Machine-learning estimates, not calculations

{"compound": "crystalline InGaZnO4, with Ga and Zn ordered in rows", "system": "Be_Ga substitution paired with F on the O site", "method": "surrogate HSE06", "remark": "shallow levels aren't counted", "+1/0 level relative to the VBM [eV]": 0.27}
{"compound": "4H-SiC", "space_group": "P63mc", "system": "N_i defect adjacent to substitutional B on the Si site", "method": "estimated HSE06", "remark": "shallow levels aren't counted", "ε(+1/0) − E_V [eV]": 0.85}